Surrogate-model predictions

{"formula": "beta-Si3N4", "sg": "P63/m", "case": "C on N's site next to Na on Si's site", "xc": "ML-estimated hybrid DFT (HSE06)", "binding energy (positive if they attract) (C_N(0) + Na_Si(-2) → C_N–Na_Si(-2)) [eV]": 1.45}
{"formula": "zincblende BN", "case": "F_i-Cl_N pair", "xc": "ML-estimated hybrid DFT (HSE06)", "binding energy (positive if they attract) (between neutral defects) [eV]": 5.43}
{"formula": "HfZrO4", "sg": "Pc", "case": "Ge on Zr's site next to Sb on Zr's site, an ordered alloy", "xc": "ML-estimated hybrid DFT (HSE06)", "binding energy (positive if they attract) (Ge_Zr(+1) + Sb_Zr(+1) → Ge_Zr–Sb_Zr(+2)) [eV]": 0.07}
{"formula": "monoclinic ZrO2", "sg": "P21/c", "case": "Sc_Zr-As_O pair", "xc": "estimated hybrid DFT (HSE06)", "binding energy (positive if they attract) (As_O(+5) + Sc_Zr(-1) → As_O–Sc_Zr(+4)) [eV]": 1.69}
{"formula": "baddeleyite-type HfO2", "case": "Cr_i-V_Hf pair", "xc": "ML-hybrid DFT (HSE06)", "binding energy (positive if they attract) (v_Hf(-1) + Cr_i(+3) → v_Hf–Cr_i(+2)) [eV]": 4.66}
{"formula": "wurtzite AlN", "case": "Mn_Al-Mn_Al pair", "xc": "estimated hybrid DFT (HSE06)", "binding energy (positive if they attract) (Fermi level at mid-gap) [eV]": -0.06}
{"formula": "4H-SiC", "case": "F_i-In_Si pair", "xc": "estimated hybrid DFT (HSE06)", "binding energy (positive if they attract) (In_Si(-1) + F_i(-1) → In_Si–F_i(-2)) [eV]": -0.19}
{"formula": "rutile TiO2", "case": "Cu_i-Te_O pair", "xc": "ML-hybrid DFT (HSE06)", "binding energy (positive if they attract) (between neutral defects) [eV]": 0.26}
{"formula": "theta-Al2O3", "case": "F_i-B_Al pair", "xc": "surrogate hybrid DFT (HSE06)", "binding energy (positive if they attract) (B_Al(+1) + F_i(0) → B_Al–F_i(+1)) [eV]": 1.06}
{"formula": "wurtzite ZnO", "case": "N_i-Cl_O pair", "xc": "ML-hybrid DFT (HSE06)", "binding energy (positive if they attract) (Cl_O(+1) + N_i(+1) → Cl_O–N_i(+2)) [eV]": -1.02}
{"formula": "zincblende ZnSe", "sg": "F-43m", "case": "S_Se-Al_Zn pair", "xc": "ML-hybrid DFT (HSE06)", "binding energy (positive if they attract) (between neutral defects) [eV]": 0.13}
{"formula": "cubic BAs", "sg": "F-43m", "case": "W_B-Be_B pair", "xc": "ML-predicted hybrid DFT (HSE06)", "binding energy (positive if they attract) (between neutral defects) [eV]": 1.89}
{"formula": "Si-I", "case": "Na_i-Mn_i pair", "xc": "ML-estimated hybrid DFT (HSE06)", "binding energy (positive if they attract) (Mn_i(+1) + Na_i(+1) → Mn_i–Na_i(+2)) [eV]": -0.05}
{"formula": "hexagonal GaN", "case": "Li_i-Ge_Ga pair", "xc": "surrogate hybrid DFT (HSE06)", "binding energy (positive if they attract) (between neutral defects) [eV]": -0.47}
{"formula": "Si2N2O", "sg": "Cmc21", "case": "Se_N-N_Si pair", "xc": "estimated hybrid DFT (HSE06)", "binding energy (positive if they attract) (Fermi level at mid-gap) [eV]": 2.68}
{"formula": "rhombohedral LaAlO3", "sg": "R-3c", "case": "Sc_Al-Na_Al pair", "xc": "surrogate hybrid DFT (HSE06)", "binding energy (positive if they attract) (Na_Al(-2) + Sc_Al(0) → Na_Al–Sc_Al(-2)) [eV]": 0.02}
{"formula": "α-quartz SiO2", "case": "Li_i-Sr_Si pair", "xc": "surrogate hybrid DFT (HSE06)", "binding energy (positive if they attract) (Sr_Si(+1) + Li_i(+1) → Sr_Si–Li_i(+2)) [eV]": 0.3}
{"formula": "zincblende SiGe", "sg": "F-43m", "case": "Co_i-Ga_Si pair, compositionally ordered alloy", "xc": "ML-hybrid DFT (HSE06)", "binding energy (positive if they attract) (Fermi level at the valence band's top) [eV]": 0.41}
{"formula": "alpha-quartz GeO2", "sg": "P3121", "case": "F_i-Ga_Ge pair", "xc": "estimated hybrid DFT (HSE06)", "binding energy (positive if they attract) (Ga_Ge(0) + F_i(+1) → Ga_Ge–F_i(+1)) [eV]": 0.72}
{"formula": "beta-Ga2O3", "sg": "C2/m", "case": "Ca on Ga's site next to La on Ga's site", "xc": "ML-estimated hybrid DFT (HSE06)", "binding energy (positive if they attract) (Ca_Ga(-1) + La_Ga(0) → Ca_Ga–La_Ga(-1)) [eV]": 0.04}
{"formula": "indium gallium zinc oxide InGaZnO4", "sg": "P2/m", "case": "Y_Zn-Ti_In pair, compositionally ordered alloy", "xc": "surrogate hybrid DFT (HSE06)", "binding energy (positive if they attract) (Ti_In(+1) + Y_Zn(+1) → Ti_In–Y_Zn(+2)) [eV]": -0.13}
{"formula": "2H-WSe2", "case": "H_i-Ga_W pair", "xc": "ML-predicted hybrid DFT (HSE06)", "binding energy (positive if they attract) (between neutral defects) [eV]": 1.7}